Rough figures, taken from calculations and perturbed at random

Compound	Symmetry	Case	Theory	Remark	Ε(+3/+1) above the valence band maximum [eV]
monoclinic HfO2	P21/c	In on Hf's site next to S on O's site	approximate HSE06	a level of In_Hf–S_O may be missing	1.91